Within ML-r2SCAN+rVV10 with HSE06 band edges, V(110)/1L-WSi2N4 (remark: this method failed a lab check) is found to have an n-type Schottky barrier of 0.46 eV.
Within an ML model of a dielectric-dependent hybrid+SOC, the interface of β-Ga0.5Al1.5O3 with β-AlGa0.5In0.5O3, coherently strained to (010)-oriented β-Ga2O3 (remark: this method failed a lab check) is found to have a conduction band offset of β-AlIn0.5Ga0.5O3 with respect to β-Al1.5Ga0.5O3 of -1.44 eV.
Within ML-DFT-HSE06, the (101) surface of Ba(OH)2 (Pnma) (from the bulk band edges) is found to have an ionization energy of 5.99 eV.
Within ML-DFT-r2SCAN, a neutral S vacancy in SrS (R3m) (S-rich) is found to have an E_f of 5.30 eV.
HfTaAgBi2O8 (P-1) was studied in ML-r2SCANh, where its high-frequency dielectric constant ε∞ equals 5.26.
Within ML-r2SCAN+rVV10 with HSE06 band edges, hexagonal MoS2(0001) with a BaPdS2(010) overlayer is found to have a valence band offset of BaPdS2 with respect to MoS2 of 0.52 eV.
Within ML-DFT-HSE06, the Sn_In defect in In3AlP4 (P-43m) (remark: further charges may be stable) is found to have a (+/0) charge transition level above the VBM of 2.01 eV.
Ti(0001)/1L-phosphorene was studied in ML-r2SCAN+rVV10 with HSE06 band edges (remark: this method failed a lab check), where its n-type Schottky barrier equals 0.84 eV.
Within ML-r2SCAN+rVV10, K2Zn2Te2Se (C2/m) is found to have an average electron effective mass of 0.30 mₑ.
Within ML-r2SCAN+rVV10 with HSE06 band edges, P41212 SiO2(001) on Fd-3m ZnAl2S4(110) is found to have a valence band offset of SiO2 with respect to ZnAl2S4 of -2.33 eV.
the H-terminated diamond(100)/ZrMo2 interface was studied in ML-DFT-r2SCAN, where its interface energy equals 2.66 J/m2.
cubic CuI(110) contacted by NbRu(101) was studied in ML-r2SCAN+rVV10 with HSE06 band edges (remark: this method failed a lab check), where its n-type Schottky barrier equals 1.25 eV.
crystalline Ti3ScN4 on a-ZrO2 was studied in ML-DFT-r2SCAN (remark: a learned potential made the glass), where its W_sep (unrelaxed) equals 1.98 J/m2.
Co2CrRh3S8 (R-3m) was studied in ML-DFT-HSE06, where its high-frequency dielectric constant ε∞ equals 11.5.
C on O's site in CuMgVO4 (Cmcm) was studied in ML-DFT-HSE06 (remark: further charges may be stable), where its (0/-) charge transition level above the VBM equals 1.20 eV.
Within ML-DFT-HSE06, interstitial O in Y7Co8O24 (Cm) (remark: further charges may be stable) is found to have a (+/0) charge transition level above the VBM of 0.72 eV.